# A fitted model's guesses for possibly hypothetical materials

Q: What does ML-r²SCAN give for orthorhombic Cu₅Pt₅Sm₂(101) surface (space group Pmmm)?
A: The surface energy is 1.68 J/m².

Task: estimate the ML-r²SCAN result for monoclinic F₆GaKNa₂(101) surface (space group P2₁/c).
Answer: surface energy 0.43 J/m²

Task: estimate the ML-r2SCAN+rVV10 result for hexagonal CdKSb(112̄4) surface (space group P6₃/mmc).
Answer: surface energy 0.48 J/m²

Task: estimate the ML-r2SCAN+rVV10 result for orthorhombic AlCl₄N(011) surface (space group Pmmn).
Answer: surface energy 0.11 J/m²

Task: estimate the ML-r2SCAN+rVV10 result for tetragonal Ag₂AuRh₃Y₂(001) surface (space group P4/mmm).
Answer: surface energy 1.57 J/m²

Q: What does ML-r²SCAN give for tetragonal KLa₂NaO₈TiV(110) surface (space group P4mm)?
A: The surface energy is 0.92 J/m².

Task: estimate the ML-r2SCAN+rVV10 result for orthorhombic MoPb₇Sn₈Te₁₆(110) surface (space group Fmm2).
Answer: surface energy 0.37 J/m²

Q: What does ML-r²SCAN give for monoclinic BaCo₂LaO₈PrTh(010) surface (space group Cm)?
A: The surface energy is 1.03 J/m².

Task: estimate the ML-r2SCAN+rVV10 result for the (100) surface plane of monoclinic Ba₂P₂S₆ (barium hexathiohypodiphosphate) (space group P2₁/c).
Answer: surface energy 0.34 J/m²

Q: What does ML-r2SCAN+rVV10 give for tetragonal ordered K₁.₅Na₀.₅MgSiS₄(101) surface (space group P4̄)?
A: The surface energy is 0.48 J/m².

Task: estimate the ML-r2SCAN+rVV10 result for monoclinic La₆PSb₅(100) surface (space group C2/m).
Answer: surface energy 0.69 J/m²

Task: estimate the ML-r2SCAN+rVV10 result for rhombohedral Co₂CsGe₂Nb₂Th₂(112̄0) surface (space group R3̄m).
Answer: surface energy 1.27 J/m²